* BiTaO4 (I41/a): ML-DFT-HSE06 high-frequency dielectric constant 5.12
* Zr4O6(OH)4·H2O (C2/c): ML-DFT-r2SCAN clamped-ion permittivity ε_∞ computed with the r2SCAN functional 3.78
* RaLiMgTi2IrO9 (Imma): ML-DFT-r2SCAN high-frequency dielectric constant 7.09
* BaNbTaO6 (P21): ML-DFT-r2SCAN high-frequency dielectric constant 4.26
* Ca2Co(BO3)2 (C2/m): ML-DFT-HSE06 high-frequency dielectric constant 3.19
* Na2PdO4F2 (Pnma): ML-DFT-HSE06 high-frequency dielectric constant 2.88
* Y4MnSe7 (Cm): ML-r²SCAN+rVV10 and HSE06 high-frequency dielectric constant 7.45
* BaAl2O4 (P-6): ML-DFT-r2SCAN clamped-ion permittivity ε_∞ computed with the r2SCAN functional 2.89
* In2ZrF6 (P-3m1): ML-DFT-HSE06 high-frequency dielectric constant 3.47
* Al2Ga4O9 (C2/m): ML-DFT-HSE06 high-frequency dielectric constant 3.33
* GePTe (Pnna): ML-DFT-r2SCAN clamped-ion permittivity ε_∞ computed with the r2SCAN functional 9.7
* NaWPO6 (P42nm): ML-DFT-r2SCAN clamped-ion permittivity ε_∞ computed with the r2SCAN functional 4.17
* HfAl2Bi3O8F3 (Pnma): ML-DFT-HSE06 high-frequency dielectric constant 4.19
* Ba3SrN2F2 (Cm): ML-DFT-HSE06 high-frequency dielectric constant 4.46
* BaAuCr2Se4 (P-6m2): ML-DFT-HSE06 high-frequency dielectric constant 7.96
* Na2U2PtO8Br2 (P1): ML-DFT-r2SCAN high-frequency dielectric constant 4.41
* (PH4)2NaGaF6 (Fm-3m): ML-DFT-HSE06 high-frequency dielectric constant 2.09
* Zn3V2S8 (P-1): ML-DFT-HSE06 high-frequency dielectric constant 6.95
* Na2CuTe (Cmcm): ML-r²SCAN and r²SCAN+rVV10 high-frequency dielectric constant 7.30
* Cs4GdBiF12 (Cmcm): ML-DFT-r2SCAN clamped-ion permittivity ε_∞ computed with the r2SCAN functional 2.31
* ScNbAs2O9 (P21/m): ML-DFT-r2SCAN clamped-ion permittivity ε_∞ computed with the r2SCAN functional 3.67
* CaV2O4 (P21/c): ML-r²SCAN+U and HSE06 high-frequency dielectric constant 4.76
* Bi12SiO20 (I23): ML-DFT-r2SCAN high-frequency dielectric constant 5.54
* AlSiAsS (P3m1): ML-r²SCAN and r²SCAN+rVV10 high-frequency dielectric constant 7.06